Properties predicted by machine learning for real and hypothetical materials (not calculations):

Pm-3m HoRh(110) on Aem2 Bi2TeO5(100) / ML-r2SCAN+rVV10 (remark: this method failed a lab check) / ideal work of separation (W_sep): 2.2 J/m^2
K3Sc2CrSe6 (C2, No. 5) / ML-DD-r2SCANH with spin-orbit coupling / estimated energy band gap: 2.5 eV
lead selenide (PbSe) (Fm-3m, No. 225), vacancy on the Se sublattice, growth conditions most conducive to defect formation / ML-r2SCAN+rVV10 with HSE06 band edges (remark: further charges may be stable) / ΔHf (EF = E_VBM + Eg/2): 0.9 eV
amorphous Zr54Hf25La21 oxynitride with 15% N / ML-r2SCAN+rVV10 (remark: a learned potential made the glass) / formation energy E_f: -3.4 eV/atom